# Properties predicted by machine learning for possibly hypothetical materials

Calculations on the $\mathrm{V_{O}}^{0}$ defect in Mn$_{3}$In$_{2}$Ru$_{3}$I$_{2}$O$_{23}$ (space group P3) (O-rich limit) with ML-r²SCAN yield a ΔE$_{f}$ of 1.5 eV.

With ML-r²SCAN+rVV10, we obtain for a neutral S vacancy in ZnInGaS4 (space group I-4) (S-rich) a ΔE$_{f}$ of 2.6 eV.

Calculations on the $\mathrm{V_{Ge}}^{0}$ defect in Zr$_{3}$GeB (space group Cmcm) (Ge-rich limit) with ML-r²SCAN yield a ΔE$_{f}$ of 3.9 eV.

With ML-r²SCAN, we obtain for the $\mathrm{V_{S}}^{0}$ defect in Li$_{2}$CuTaS$_{4}$ (space group P-42m) (S-rich limit) a ΔE$_{f}$ of 4.1 eV.

Calculations on the $\mathrm{V_{O}}^{0}$ defect in Si$_{2}$P$_{2}$O$_{7}$ (space group P-1) (O-rich limit) with ML-r²SCAN+U yield a ΔE$_{f}$ of 4.2 eV.

Calculations on the $\mathrm{V_{Ga}}^{0}$ defect in Ta$_{4}$ZnGa (space group P4/mcc) (Ga-rich limit) with ML-r²SCAN yield a ΔE$_{f}$ of 3.1 eV.

With ML-r²SCAN+rVV10, we obtain for the $\mathrm{V_{Se}}^{0}$ defect in gallium(III) selenide (space group P2$_{1}$/m) (Se-rich limit) a ΔE$_{f}$ of 1.6 eV.

Calculations on the $\mathrm{V_{N}}^{0}$ defect in zinc nitrate (space group Pmn2$_{1}$) (N-rich limit) with ML-r²SCAN yield a ΔE$_{f}$ of 2.6 eV.

With ML-r²SCAN, we obtain for the $\mathrm{V_{P}}^{0}$ defect in CsIr$_{2}$P$_{2}$ (space group I4/mmm) (P-rich limit) a ΔE$_{f}$ of 3.2 eV.

Calculations on the $\mathrm{Vac_{O}}^{0}$ defect in V$_{2}$CO (space group P6$_{3}$/mmc) (O-rich limit) with ML-r²SCAN yield a ΔE$_{f}$ of 4.3 eV.

Calculations on the $\mathrm{V_{Y}}^{0}$ defect in Y$_{7}$Co$_{2}$S$_{2}$ (space group Imm2) (Y-rich limit) with ML-r²SCAN yield a ΔE$_{f}$ of 1.6 eV.

Calculations on the $\mathrm{V_{N}}^{0}$ defect in MgRh$_{2}$HfN$_{4}$ (space group R-3m) (N-rich limit) with ML-r²SCAN yield a ΔE$_{f}$ of 1.2 eV.

Calculations on a neutral O vacancy in Ba3GeO (space group Pm-3m) (O-rich) with ML-r²SCAN+rVV10 yield a ΔE$_{f}$ of 6.9 eV.

With ML-r²SCAN, we obtain for the $\mathrm{V_{Zn}}^{0}$ defect in Ba$_{2}$SiZn$_{4}$Al$_{3}$ (space group P-4m2) (Zn-rich limit) a ΔE$_{f}$ of 0.9 eV.

With ML-r²SCAN, we obtain for a neutral Sn vacancy in Cu6BeSnS8 (space group F-43m) (Sn-rich) a ΔE$_{f}$ of 3.7 eV.

Calculations on the $\mathrm{V_{N}}^{0}$ defect in Zr$_{2}$MoN$_{2}$ (space group I4/mmm) (N-rich limit) with ML-r²SCAN yield a ΔE$_{f}$ of 3.4 eV.

Calculations on the $\mathrm{V_{O}}^{0}$ defect in Ba$_{2}$LaTeO$_{6}$ (space group Fm-3m) (O-rich limit) with ML-r²SCAN yield a ΔE$_{f}$ of 2.9 eV.

With ML-r²SCAN+rVV10, we obtain for the $\mathrm{V_{Se}}^{0}$ defect in Sn$_{2}$SeS (space group R3m) (Se-rich limit) a ΔE$_{f}$ of 2.3 eV.

Calculations on the $\mathrm{V_{Sc}}^{0}$ defect in ScCo$_{5}$P$_{3}$ (space group Pnma) (Sc-rich limit) with ML-r²SCAN yield a ΔE$_{f}$ of 3.7 eV.

Calculations on the $\mathrm{V_{S}}^{0}$ defect in MgIrS$_{4}$ (space group P2$_{1}$/c) (S-rich limit) with ML-r²SCAN yield a ΔE$_{f}$ of 1.2 eV.

Calculations on a neutral Pt vacancy in NaPtIn2 (space group Cmcm) (Pt-rich) with ML-r²SCAN yield a ΔE$_{f}$ of 1.9 eV.

Calculations on the $\mathrm{V_{B}}^{0}$ defect in Ni$_{8}$SiB$_{2}$ (space group C2/m) (B-rich limit) with ML-PBEsol yield a ΔE$_{f}$ of 1.6 eV.

With ML-r²SCAN, we obtain for the $\mathrm{V_{S}}^{0}$ defect in Tl$_{2}$Ni$_{3}$S$_{4}$ (space group Fmmm) (S-rich limit) a ΔE$_{f}$ of 2.1 eV.

Calculations on the $\mathrm{V_{Fe}}^{0}$ defect in FeClF (space group P4$_{2}$/mmc) (Fe-rich limit) with ML-r²SCAN+U yield a ΔE$_{f}$ of 2.4 eV.